Source of all values: a machine-learned model estimating the named method's output, not calculations or measurements. Some random noise has been added.

According to surrogate DFT (r2SCAN), the segregation energy (energy change on moving the dopant from inside the semiconductor to its most stable interface site) for substitutional gallium on the Si site at the buried interface of Gd5Si3-covered Si(111) (remark: an idealized interface) equals -1.0 eV.
Q: What is the surrogate DFT (r2SCAN) relaxed adhesion energy (work per area to split the interface, minimized over which surface keeps the impurity) for Nb(110) on TiAl-terminated Ti3AlN(111) with 6.9 atoms/nm² of oxygen trapped beneath the film (remark: not checked against measurements)? A: 2.9 J/m2.
[surrogate DFT (r2SCAN)] The relaxed work of adhesion for Al(111) deposited over sulfur at an areal density of 3.9 nm^-2 on MgB-terminated MgB2(10-14) (remark: not checked against measurements) is about 1.1 J/m2.
The surrogate DFT (r2SCAN) number for the solute segregation energy (energy with the dopant at its preferred interface site less that with it in the semiconductor) of scandium at an interstitial site in the interfacial region of TaSi2/Ge(111) (remark: an idealized interface) is -2.0 eV.
For a system consisting of the interface between Ir(111) and PtCoO2(11-20) containing an amount of phosphorus equivalent to 1/4 ML (remark: this method has passed no lab check, and failed one on pairs that react), the surrogate r2SCAN+rVV10 relaxed separation energy per unit area is 1.7 J/m2.
If surrogate r2SCAN+rVV10 is used for a layer of In(101) on a substrate of Sr-terminated SrVO3(001) with nitrogen at an areal density of 9.6 nm^-2 sandwiched between them (remark: this method has passed no lab check, and failed one on pairs that react), the resulting film-substrate work of separation (including relaxation, with the impurity remaining on the surface where it is more stable) is about 0.4 J/m2.
